# Estimates from a network trained on simulations for real and hypothetical materials

According to ML-r²SCAN+rVV10 with HSE06 band edges, an orthorhombic Ag3Sn(100)/cubic TiCoSb(110) Schottky contact (remark: this method failed a lab check) has an n-SBH of 0.63 eV.

According to ML-DFT (r2SCAN), a (0001)-oriented surface of HoHTe (space group P-6m2) has an E_surf of 0.94 J m⁻².

At the ML-hybrid DFT (HSE06) level, Ba3Lu2In2GeO11 (space group P-1) shows a predicted energy band gap of 4.05 eV.

According to ML-r²SCAN+rVV10, a (110)-oriented surface of FrPb2I5 (space group I4/mcm) has an E_surf of 0.23 J m⁻².

At the ML-DFT (r2SCAN) level, AgV4O10 (space group Cm) shows an electron-phonon resistivity at 300 K of 136 μΩ-cm.

At the ML-r²SCAN+rVV10 level, glassy Al0.6B0.16Zr0.16Si0.08O1.239N0.254 (remark: a learned potential made the glass) shows a volumetric mass density of 3.40 g/cc.

At the ML-DFT (r2SCAN) level, NbFeCoNi (space group C2) shows a shear modulus of 90 GPa.

According to ML-DFT (r2SCAN), La2Pd4GeSi3 (space group P-4m2) has a bulk modulus B of 126 GPa.

At the ML-HSE06 + SOC level, the AlAs0.6875P0.3125/Al0.75Ga0.25As0.625Sb0.375 interface (substrate: GaAs(110)) (remark: this method failed a lab check) shows a conduction band lineup (Al0.75Ga0.25As0.625Sb0.375 measured from AlAs0.6875P0.3125) of 0.04 eV.

According to ML-r²SCAN+rVV10, K3LiMgCl6 (space group P-31m) has a hole mass of 4.8 m_e.

According to ML-DFT (r2SCAN), Al/In site exchange in InAl2P3 (space group Cc) (charge: 0) has an energy cost of swapping two nearby atoms of 0.03 eV.

At the ML-DFT (r2SCAN) level, a neutral oxygen vacancy defect in LaCuOTe (space group P4/nmm) (at the O-rich extreme) shows an E_f of 6.57 eV.